Estimated by a model fitted to DFT

1. monoclinic ZrO2 (P21/c), Na occupying one Zr site directly beside In on the Zr sublattice: surrogate HSE06 binding energy (Fermi level at mid-gap) -0.44 eV
2. monoclinic Ga2O3, nitrogen replacing oxygen neighboring vanadium in an interstitial position: ML-estimated hybrid DFT (HSE06) pairing energy for N_O^+ + vanadium_i^3+ → (N_O-vanadium_i)^4+ (> 0 is attractive) -0.41 eV
3. diamond cubic Si (Fd-3m), Cl at an interstitial site next to the Cu interstitial: ML-estimated HSE06 binding energy of the pair in charge state +2 -0.06 eV
4. HfO2 (Pca21), Si substituting for Hf paired with an interstitial C atom at nearest-neighbour distance: ML-estimated HSE06 binding energy for all-neutral constituents 2.05 eV
5. wurtzite GaN, nearest-neighbour pair of the As-on-N substitution and one Ni atom in place of a host Ga atom: ML-predicted HSE06 binding energy (positive if they attract) (As_N(0) + Ni_Ga(0) → As_N–Ni_Ga(0)) 1.02 eV
6. alpha-quartz SiO2, nearest-neighbour configuration of Zr substituting for Si and Y on the Si sublattice: ML-estimated HSE06 binding energy of the pair in charge state -1 -0.08 eV
7. wurtzite AlN (P63mc), Fe at an Al site next to a Fe_i interstitial: surrogate HSE06 binding energy (positive if they attract) (Fermi level at the conduction band's bottom) 0.75 eV
8. tetragonal SrTiO3, Mo on Ti's site next to P on O's site: ML-estimated HSE06 binding energy for Mo_Ti(+2) + P_O(+5) → Mo_Ti–P_O(+7) -0.34 eV
9. alpha-Al2O3, Ba_Al-Cl_O pair: ML-estimated HSE06 pair binding energy (Ba_Al(-1) + Cl_O(-1) → Ba_Al–Cl_O(-2)) 0.71 eV
10. 4H-SiC, Cl on Si's site next to interstitial C: estimated HSE06 neutral binding energy 4.19 eV
11. rock-salt MgO, C on Mg's site next to Ge on Mg's site: ML-estimated HSE06 binding energy evaluated at mid-gap 0 eV
12. wurtzite ZnO, nearest-neighbor pair of zirconium at a zinc site and fluorine on the oxygen site: surrogate HSE06 energy released by the reaction F_O(+1) + Zr_Zn(+2) + 2 e⁻ → F_O–Zr_Zn(+1) -0.73 eV